Neural-network predictions for possibly hypothetical materials

Be8Y2Gd14Ca7O39 in Pmm2, No. 25, (001) surface by ML-r2SCAN => surface energy γ 1.19 J/m^2
CuInSiS4 in I-4, Mg on Cu's site by ML-r2SCAN with HSE06 band edges (remark: further charges may be stable) => (+/0) donor level above the valence band 2.45 eV
non-crystalline Bi0.67Zr0.33O1.23N0.29 by ML-r2SCAN with HSE06's shift (remark: a learned potential made the glass; this method failed a lab check) => predicted optical band gap (Tauc) 2.76 eV
Sc11In4Ge12 in Pmmm, (101) surface by ML-r2SCAN => vacuum work function 4.04 eV
AmRbPS4 in P21/m, No. 11, As on the S site, under the most favorable growth conditions for the defect by ML-r2SCAN with HSE06 band edges (remark: further charges may be stable) => formation energy with the Fermi level at midgap 1.27 eV
single-layer HfS2 supported on PdTe2 by ML-r2SCAN+rVV10 => unrelaxed work of adhesion 0.24 J/m^2
amorphous Mg48La24Si21Y7 oxide by ML-r2SCAN (remark: a learned potential made the glass) => formation energy -3.19 eV per atom
beryllium titanate in Pm-3m, No. 221 by ML-r2SCAN => shear modulus of elasticity 112 GPa